Rough figures, taken from calculations and perturbed at random

* HfZrO4 (space group Pc), F_O-Y_Zr complex, an ordered alloy: approximate HSE06 binding energy (positive if they attract) (F_O(-1) + Y_Zr(-1) → F_O–Y_Zr(-2)) 0.24 eV
* rock-salt MgO, Sc substituting for Mg and one Sc atom in place of a host Mg atom side by side: approximate HSE06 binding energy of the pair in charge state +2 -0.07 eV
* alpha-Al2O3 (space group R-3c), substitutional Ga on the Al sublattice paired with an extra, interstitial H atom: approximate HSE06 (remark: Ga_Al–H_i(-3) has rearranged away from the named sites; some electrons of Ga_Al–H_i(-3) may be the host's own; some electrons of Ga_Al(-2) may be the host's own) charge-conserving binding energy for Ga_Al(-2) + H_i(-1) → Ga_Al–H_i(-3) -0.58 eV
* 4H-SiC (space group P63mc), C vacancy beside Ti replacing a Si atom: approximate HSE06 energy released by the reaction Ti_Si(0) + v_C(+2) → Ti_Si–v_C(+2) 1.48 eV
* C (space group Fd-3m), nearest-neighbour configuration of a single N atom replacing C and the C monovacancy: approximate HSE06 binding energy (positive if they attract) (between neutral defects) 4.67 eV
* zinc-blende AlAs (space group F-43m), nearest-neighbour pair of a vacant Al site and Te substituting for As: approximate HSE06 (remark: v_Al can rearrange into a lower defect) complex binding energy with E_F at the conduction band's bottom 1.51 eV
* wurtzite BeO, complex of boron on the beryllium site and boron at a beryllium site: approximate HSE06 neutral complex dissociation energy 3.28 eV
* zinc-blende InP, nearest-neighbour configuration of the N-on-P substitution and Sn occupying one In site: approximate HSE06 binding energy of the neutral pair 0.1 eV
* monoclinic ZrO2, vacancy of O next to interstitial H: approximate HSE06 (remark: the atom fills the vacancy) equilibrium binding energy at mid-gap 0.42 eV
* InGaZnO4 (space group P2/m), substitutional Al on the Ga site and an empty O lattice site side by side, an ordered alloy: approximate HSE06 fixed-charge binding energy for Al_Ga(0) + v_O(0) → Al_Ga–v_O(0) 0.03 eV
* zinc-blende GaAs (space group F-43m), one C atom in place of a host As atom and one H atom in an interstitial position on neighbouring sites: approximate HSE06 complex binding energy for total charge 0 1.53 eV
* tetragonal GeO2, vacancy on the O sublattice adjacent to one As atom in place of a host Ge atom: approximate HSE06 binding energy (positive if they attract) (Fermi level at the conduction band's bottom) 1.07 eV
* h-BN (space group P63/mmc), B_N-H_i pair: approximate HSE06 binding energy (positive if they attract) (B_N(0) + H_i(-1) → B_N–H_i(-1)) 2.83 eV
* wurtzite GaN, C_N-In_Ga pair: approximate HSE06 (remark: the host may rearrange around C_N(+3)) fixed-charge binding energy for C_N(+3) + In_Ga(0) → C_N–In_Ga(+3) 1.06 eV
* rhombohedral LaAlO3, N_O substitution next to a Sr_La substitution: approximate HSE06 binding energy at E_F = mid-gap -0.17 eV
* romarchite (SnO), V_O vacancy beside Y on the Sn site: approximate HSE06 (remark: Y_Sn–v_O(+1) has rearranged away from the named sites) binding energy (Fermi level at mid-gap) 0.08 eV